Properties predicted by machine learning (not simulated directly).

ML-r2SCAN+rVV10 with HSE06 band edges run on fcc Th(110)/cubic BAs(111)B stack (remark: this method failed a lab check) finished: E_F − E_v at the interface = 0.6 eV
ML-r2SCAN+rVV10 with HSE06 band edges run on fcc Cu(100)/layered LiNbO2(0001) stack (remark: this method failed a lab check) finished: E_F − E_v at the interface = 0.0 eV
ML-r2SCAN+rVV10 with HSE06 band edges run on Pm-3m CoAl(110) on F-43m ZnTe(110) (remark: this method failed a lab check) finished: E_F − E_v at the interface = 1.3 eV
ML-r2SCAN+rVV10 with HSE06 band edges run on rhombohedral Sb(0001)/wurtz-stannite Cu2ZnSiS4(010) stack (remark: this method failed a lab check) finished: E_F − E_v at the interface = 1.4 eV
ML-r2SCAN+rVV10 with HSE06 band edges run on Cmcm Hf3AlN(001) on Pbca PdSe2(001) (remark: this method failed a lab check) finished: E_F − E_v at the interface = 0.3 eV
ML-r2SCAN+rVV10 with HSE06 band edges run on orthorhombic Ni2Ge(100)/SiC(110) [F-43m] stack (remark: this method failed a lab check) finished: E_F − E_v at the interface = 1.4 eV
ML-r2SCAN+rVV10 with HSE06 band edges run on L12 HfIr3(100)/tetragonal AlGaAs2(100) [zincblende (110)] stack (remark: this method failed a lab check) finished: E_F − E_v at the interface = 0.9 eV
ML-r2SCAN+rVV10 with HSE06 band edges run on Pm-3m TiIr3(110) on I41/amd ThCl4(001) (remark: this method failed a lab check) finished: E_F − E_v at the interface = 3.7 eV
ML-r2SCAN+rVV10 with HSE06 band edges run on fcc Ag(111)/perovskite GdGaO3(001) stack (remark: this method failed a lab check; 4f levels left out) finished: E_F − E_v at the interface = 3.3 eV
ML-r2SCAN+rVV10 with HSE06 band edges run on fcc Co(111)/tetragonal CuInS2(110) stack (remark: this method failed a lab check) finished: E_F − E_v at the interface = 1.2 eV
ML-r2SCAN+rVV10 with HSE06 band edges run on tetragonal TiSb2(110)/monoclinic Li3TaO4(001) stack (remark: this method failed a lab check) finished: E_F − E_v at the interface = 4.4 eV
ML-r2SCAN+rVV10 with HSE06 band edges run on rutile IrO2(100)/hexagonal CaP(10-10) stack (remark: this method failed a lab check) finished: E_F − E_v at the interface = 0.3 eV
ML-r2SCAN+rVV10 with HSE06 band edges run on rock-salt PaN(100)/trigonal Te(10-10) stack (remark: this method failed a lab check) finished: E_F − E_v at the interface = 0.0 eV
ML-r2SCAN+rVV10 with HSE06 band edges run on β-W(110)/half-Heusler NbFeSb(110) stack (remark: this method failed a lab check) finished: E_F − E_v at the interface = 0.7 eV
ML-r2SCAN+rVV10 with HSE06 band edges run on hexagonal Ti2GaC(0001)/cubic BeS(110) stack (remark: this method failed a lab check) finished: E_F − E_v at the interface = 3.1 eV
ML-r2SCAN+rVV10 with HSE06 band edges run on P63/mmc Ti3Al(10-10) on I4/mmm Sr3Ti2O7(001), fit 2 (remark: this method failed a lab check) finished: E_F − E_v at the interface = 3.5 eV